Predictions of a model fitted to DFT for materials that may not exist

Formula & Method & Remark & n-type Schottky barrier [eV] \\
\hline
Co$_{2}$FeAl(110) [Fm$\bar{3}$m] on Ga$_{2}$O$_{3}$(100) [C2/m] & ML-r2SCAN+rVV10 with HSE06 band edges & this method failed a lab check & 0.27 \\
Pm-3m NdCd(111) on Fddd RuAl2(001) & ML-r2SCAN+rVV10 with HSE06 band edges & this method failed a lab check; 4f levels left out & 0.81 \\
HfRu(110) [Pm$\bar{3}$m] on CaO$_{2}$(001) [I4/mmm], coincidence cell 2 & ML-r2SCAN+rVV10 with HSE06 band edges & this method failed a lab check & 2.96 \\
Nb$_{3}$Se$_{4}$(10$\bar{1}$0) [P6$_{3}$/m] on Bi$_{2}$Te$_{2}$S(0001) [R$\bar{3}$m] & ML-r2SCAN+rVV10 with HSE06 band edges & this method failed a lab check & -0.72 \\
BaPd(111) [Cmcm] on ZrO$_{2}$(100) [Pca2$_{1}$] & ML-r2SCAN+rVV10 with HSE06 band edges & this method failed a lab check & 0.95 \\
Pd(100) [Fm$\bar{3}$m] on FeSe$_{2}$(001) [Pnnm] & ML-r2SCAN+rVV10 with HSE06 band edges & this method failed a lab check & 1.14 \\
PtCoO$_{2}$(01$\bar{1}$2) [R$\bar{3}$m] on InVO$_{4}$(112) [Cmcm] & ML-r2SCAN+rVV10 with HSE06 band edges & this method failed a lab check & 1.39 \\
W(111) [Im$\bar{3}$m] on CsCuO(110) [Cmcm] & ML-r2SCAN+rVV10 with HSE06 band edges & this method failed a lab check & 0.96 \\
Nb(100) [Im$\bar{3}$m] on BaBr$_{2}$(001) [Pnma] & ML-r2SCAN+rVV10 with HSE06 band edges & this method failed a lab check & 0.97 \\
TiN(100) [Fm$\bar{3}$m] on La$_{2}$O$_{3}$(0001) [P$\bar{3}$m1] & ML-r2SCAN+rVV10 with HSE06 band edges & this method failed a lab check & 1.29 \\
PtIn$_{2}$(110) [Fm$\bar{3}$m] on Bi$_{2}$O$_{2}$Te(103) [I4/mmm] & ML-r2SCAN+rVV10 with HSE06 band edges & this method failed a lab check & -0.35 \\
Ta$_{2}$Si(112) [I4/mcm] on ScAlO$_{3}$(100) [Pnma] & ML-r2SCAN+rVV10 with HSE06 band edges & this method failed a lab check & 2.03 \\
CoAl(100) [Pm$\bar{3}$m] on CdS(0001)A [P6$_{3}$mc] & ML-r2SCAN+rVV10 with HSE06 band edges & this method failed a lab check & 0.26 \\
Pt(111) [Fm$\bar{3}$m] on Zn$_{2}$V$_{2}$O$_{7}$(021) [C2/m] & ML-r2SCAN+rVV10 with HSE06 band edges & this method failed a lab check & 0.71 \\
TaSi$_{2}$(10$\bar{1}$0) [P6$_{4}$22] on ThOTe(001) [P4/nmm] & ML-r2SCAN+rVV10 with HSE06 band edges & this method failed a lab check & -0.24 \\
Im-3m W(100) on F-43m CuI(111)B, fit 4 & ML-r2SCAN+rVV10 with HSE06 band edges & this method failed a lab check & 1.60 \\
Pt(100) [Fm$\bar{3}$m] on PbS(110) [Fm$\bar{3}$m] & ML-r2SCAN+rVV10 with HSE06 band edges & this method failed a lab check & 0.00 \\
R-3m Bi(0001) on F-43m AlP(110), fit 2 & ML-r2SCAN+rVV10 with HSE06 band edges & this method failed a lab check & 0.78 \\
Pt(110) [Fm$\bar{3}$m] on Li$_{3}$Sb(110) [Fm$\bar{3}$m] & ML-r2SCAN+rVV10 with HSE06 band edges & this method failed a lab check & 0.78 \\
MoTe$_{2}$(001) [P2$_{1}$/m] on CaS(100) [Fm$\bar{3}$m], coincidence cell 2 & ML-r2SCAN+rVV10 with HSE06 band edges & this method failed a lab check & 2.55 \\
Hf$_{3}$Te$_{2}$(001) [I4/mmm] on YPO$_{4}$(110) [I4$_{1}$/amd] & ML-r2SCAN+rVV10 with HSE06 band edges & this method failed a lab check & 3.36 \\
Cmcm CrB(010) on R-3m LaCuO2(11-20), fit 3 & ML-r2SCAN+rVV10 with HSE06 band edges & this method failed a lab check & 1.29 \\
P63/mmc Pr(0001) on R-3m YOF(0001) & ML-r2SCAN+rVV10 with HSE06 band edges & this method failed a lab check; 4f levels left out & 1.36 \\
Li(110) [Im$\bar{3}$m] on HfSe$_{3}$(001) [P2$_{1}$/m] & ML-r2SCAN+rVV10 with HSE06 band edges & this method failed a lab check & 0.03 \\
Hf$_{3}$Al$_{3}$C$_{5}$(0001) [P6$_{3}$/mmc] on Ca$_{3}$SiO(001) [Pnma] & ML-r2SCAN+rVV10 with HSE06 band edges & this method failed a lab check & 0.75 \\
PdCoO$_{2}$(01$\bar{1}$2) [R$\bar{3}$m] on CaMg$_{2}$As$_{2}$(0001) [P$\bar{3}$m1], coincidence cell 2 & ML-r2SCAN+rVV10 with HSE06 band edges & this method failed a lab check & 1.42 \\
Ta(110) [Im$\bar{3}$m] on CaO$_{2}$(001) [I4/mmm] & ML-r2SCAN+rVV10 with HSE06 band edges & this method failed a lab check & 2.87 \\
PtGe$_{2}$(110) [Pnnm] on BiGaO$_{3}$(100) [Pcca], coincidence cell 3 & ML-r2SCAN+rVV10 with HSE06 band edges & this method failed a lab check & 0.45 \\
NiSi(001) [Pnma] on Si$_{3}$N$_{4}$(0001) [P6$_{3}$/m] & ML-r2SCAN+rVV10 with HSE06 band edges & this method failed a lab check & 3.99 \\
Ag(100) [Fm$\bar{3}$m] on GeSb$_{2}$Te$_{4}$(0001) [R$\bar{3}$m] & ML-r2SCAN+rVV10 with HSE06 band edges & this method failed a lab check & -0.16 \\
Pm-3m TiRu(100) on Fm-3m Na2Se(110) & ML-r2SCAN+rVV10 with HSE06 band edges & this method failed a lab check & 0.32 \\
Fm-3m Al(110) on P-3m1 TiS2(0001) & ML-r2SCAN+rVV10 with HSE06 band edges & this method failed a lab check & 0.26 \\